Surrogate-model predictions

Ag3Sn (001) (Pmmn)/ScS (100) (Fm-3m) by ML-predicted r2SCAN+rVV10 => work per unit area to separate the interface into two free surfaces 1 J/m²
TaO2 (101) (P42/mnm)/MoN (10-11) (P63mc) by ML-predicted r2SCAN+rVV10 => work per unit area to separate the interface into two free surfaces 2.94 J/m²
GaN (10-10) (P63mc)/Cu2HgSiS4 (110) (Pmn21) by ML-predicted r2SCAN+rVV10 => work per unit area to separate the interface into two free surfaces 0.8 J/m²
P63/mmc Ru(0001) on P63/mmc NiSb(10-11) by ML-predicted r2SCAN+rVV10 => work per unit area to separate the interface into two free surfaces 3.19 J/m²
Fm-3m HfC(100) on I4/mcm Hf2Ge(211) by ML-predicted r2SCAN+rVV10 => work per unit area to separate the interface into two free surfaces 2.41 J/m²
P42/mnm TiO2(100) on P-1 Mg2V2O7(001) by ML-predicted r2SCAN+rVV10 => work per unit area to separate the interface into two free surfaces 0.75 J/m²
P4/mbm V3B2(201) on P63/mmc AuSn(10-10) by ML-predicted r2SCAN+rVV10 => work per unit area to separate the interface into two free surfaces 2.58 J/m²
PrMg (100) (Pm-3m)/NaH (100) (Fm-3m) by ML-predicted r2SCAN+rVV10 (remark: this method failed a lab check: work of separation) => work per unit area to separate the interface into two free surfaces 0.47 J/m²
Te2O5 (001) (P21)/BaSiO3 (001) (P212121) by ML-predicted r2SCAN+rVV10 => work per unit area to separate the interface into two free surfaces 0.92 J/m²
FeB (110) (Pnma)/BaNb2O6 (001) (C2221) by ML-predicted r2SCAN+rVV10 (remark: this method failed a lab check: work of separation) => work per unit area to separate the interface into two free surfaces 2.05 J/m²
P-3m1 La2O3(0001) on R-3m RbLuSe2(11-20) by ML-predicted r2SCAN+rVV10 => work per unit area to separate the interface into two free surfaces 0.97 J/m²
PdCoO2 (01-15) (R-3m)/V3Si (110) (Pm-3n) by ML-predicted r2SCAN+rVV10 => work per unit area to separate the interface into two free surfaces 4.98 J/m²
Ir2P (111) (Fm-3m)/YCu5 (10-10) (P6/mmm) by ML-predicted r2SCAN+rVV10 => work per unit area to separate the interface into two free surfaces 3.5 J/m²
FeAl6 (100) (Cmcm)/CdCN2 (01-12) (R-3m) by ML-predicted r2SCAN+rVV10 (remark: this method failed a lab check: work of separation) => work per unit area to separate the interface into two free surfaces 1.24 J/m²
P63/mmc Ta4AlC3(0001) on Pnma ZrGe(010) by ML-predicted r2SCAN+rVV10 => work per unit area to separate the interface into two free surfaces 3.7 J/m²
Mg (0001) (P63/mmc)/Nb4N5 (100) (I4/m) by ML-predicted r2SCAN+rVV10 => work per unit area to separate the interface into two free surfaces 2.09 J/m²
ScN (001) covered by Mo (110) by ML-predicted r2SCAN+rVV10 (remark: this method failed its lab check) => reversible work per unit area to separate the interface into two free surfaces 2.19 J/m²
Cu (111) (Fm-3m)/Ni3B (010) (Pnma) by ML-predicted r2SCAN+rVV10 => work per unit area to separate the interface into two free surfaces 4.21 J/m²
I4/mcm Fe2B(001) on I41/a BaMoO4(101) by ML-predicted r2SCAN+rVV10 (remark: this method failed a lab check: work of separation) => work per unit area to separate the interface into two free surfaces 0.51 J/m²
Ni2In3 (01-11) (P-3m1)/YH2 (111) (Fm-3m) by ML-predicted r2SCAN+rVV10 => work per unit area to separate the interface into two free surfaces 1.51 J/m²
Ca (110) (Fm-3m)/TiAl (110) (P4/mmm) by ML-predicted r2SCAN+rVV10 => work per unit area to separate the interface into two free surfaces 1.45 J/m²
CaTiO3 (100) (Pnma)/GeTe (11-20) (R3m) by ML-predicted r2SCAN+rVV10 => work per unit area to separate the interface into two free surfaces 0.51 J/m²
Li (110) (Im-3m)/CaWO4 (112) (I41/a) by ML-predicted r2SCAN+rVV10 (remark: this method failed a lab check: work of separation) => work per unit area to separate the interface into two free surfaces 1.23 J/m²
Ti2O3 (11-20) (R-3c)/MgCN2 (11-20) (R-3m) by ML-predicted r2SCAN+rVV10 (remark: this method failed a lab check: work of separation) => work per unit area to separate the interface into two free surfaces 0.89 J/m²
P-421c Pd4S(001) on I4/mmm Mn3Ga(001) by ML-predicted r2SCAN+rVV10 => work per unit area to separate the interface into two free surfaces 4.24 J/m²
Tc (0001) (P63/mmc)/Ti (0001) (P63/mmc) by ML-predicted r2SCAN+rVV10 => work per unit area to separate the interface into two free surfaces 5.37 J/m²
Nb2Se (100) (C2/m)/TiTe2 (0001) (P-3m1) by ML-predicted r2SCAN+rVV10 => work per unit area to separate the interface into two free surfaces 0.85 J/m²
RbTbSe2 (10-14) (R-3m)/AgInTe2 (110) (I-42d) by ML-predicted r2SCAN+rVV10 => work per unit area to separate the interface into two free surfaces 0.42 J/m²
P-3m1 PdTe2(0001) on I-42m Zr3GeO8(001) by ML-predicted r2SCAN+rVV10 (remark: this method failed a lab check: work of separation) => work per unit area to separate the interface into two free surfaces 0.4 J/m²
P63/mmc Mg(10-11) on Fm-3m ScSe(100) by ML-predicted r2SCAN+rVV10 => work per unit area to separate the interface into two free surfaces 0.77 J/m²
Ti (10-10) (P63/mmc)/NiAs (10-11) (P63/mmc) by ML-predicted r2SCAN+rVV10 => work per unit area to separate the interface into two free surfaces 4.14 J/m²
I41/amd CaCrO4(100) on Pmn21 Cu2MgSiS4(010) by ML-predicted r2SCAN+rVV10 => work per unit area to separate the interface into two free surfaces 0.64 J/m²